Estimates for ideal, clean interfaces

We ran estimated r²SCAN+rVV10 on cubic RbH(110) deposited on tetragonal Cu2CdSiTe4(001) and found that its work of separation is 0.94 J/m².

We ran estimated r²SCAN+rVV10 on orthorhombic SrSn(010) deposited on rutile IrO2(100) and found that its work of separation is 2.39 J/m².

When rock-salt TbAs(100) deposited on orthorhombic PtGeSe(100) is calculated with estimated r²SCAN+rVV10 (remark: this method failed a lab check: work of separation), the work of separation is 1.28 J/m².

When hexagonal TaB2(10-12) deposited on cubic MgSe2(110) is calculated with estimated r²SCAN+rVV10 (remark: this method failed a lab check: work of separation), the work of separation is 2.97 J/m².

When cubic Laves phase NdPt2(110) deposited on bcc Li(110) is calculated with estimated r²SCAN+rVV10, the work of separation is 2.37 J/m².

When tetragonal PbTiO3(100) deposited on PbFCl-type LaSF(001) is calculated with estimated r²SCAN+rVV10, the work of separation is 1.14 J/m².

We ran estimated r²SCAN+rVV10 on CrB-type NiB(010) deposited on chalcopyrite AgAlTe2(101) (remark: this method failed a lab check: work of separation) and found that its work of separation is 1.14 J/m².

When rhombohedral B13C2(0001) deposited on tetragonal TiAlN2(001) [rock salt (100)] is calculated with estimated r²SCAN+rVV10, the work of separation is 2.68 J/m².

We ran estimated r²SCAN+rVV10 on cubic LaZn(100) deposited on rhombohedral KNdTe2(10-11) (remark: this method failed a lab check: work of separation) and found that its work of separation is 0.81 J/m².

When cubic NbN(100) deposited on tetragonal Nb5Si3(100) is calculated with estimated r²SCAN+rVV10, the work of separation is 3.17 J/m².

We ran estimated r²SCAN+rVV10 on I4/m Ta4N5(100) on I4/mmm In(110) and found that its work of separation is 1.53 J/m².

When delafossite PtCoO2(0001) deposited on cubic NaCl(100) is calculated with estimated r²SCAN+rVV10 (remark: this method failed a lab check: work of separation), the work of separation is 1.07 J/m².

When tetragonal ZrAl3(001) deposited on hexagonal ZnS(10-10) [4H polytype] is calculated with estimated r²SCAN+rVV10 (remark: this method failed a lab check: work of separation), the work of separation is 1.26 J/m².

When Fm-3m Co(111) on R-3m PdCoO2(01-12) is calculated with estimated r²SCAN+rVV10, the work of separation is 2.8 J/m².

We ran estimated r²SCAN+rVV10 on rhombohedral Ni3C(01-12) deposited on rhombohedral SnSb2Te4(0001) (remark: this method failed a lab check: work of separation) and found that its work of separation is 1.82 J/m².

We ran estimated r²SCAN+rVV10 on P-6m2 LiPd(10-11) on Imm2 SrSi6N8(100) (remark: this method failed a lab check: work of separation) and found that its work of separation is 2.39 J/m².